Compound & Space group & Functional & Widest phonon gap [cm-1] \\
\hline
PuYAs$_{2}$O$_{10}$ & #164 & ML-DFT (r2SCAN) & 225 \\
MgBaTe$_{2}$ & #62 & ML-r2SCAN+rVV10 & 43 \\
CaSr$_{3}$Te$_{4}$ & #65 & ML-r2SCAN+rVV10 & 2 \\
Al$_{3}$MgLiH$_{12}$ & #14 & ML-DFT (r2SCAN) & 691 \\
Sr3CaCd4P4F4 & P4/nmm & ML-DFT (r2SCAN) & 0 \\
KCaCl3 & P2/c & ML-r2SCAN+rVV10 & 9 \\
Sr2Nd3Mg4Ga3O15 & P21/c & ML-DFT (r2SCAN) & 17 \\
CdBeTe2 & I-42d & ML-r2SCAN+rVV10 & 224 \\